Q: What does ML-r2SCAN give for Ta2Be3Fe3B4H4 [No. 156]?
A: The formation enthalpy is -0.22 eV/atom.